A fitted model's guesses for known or invented materials

Rb₃LiPoTe₄ (P1̄) was studied in ML-HSE06, where its estimated direct band gap with SOC equals 1.32 eV.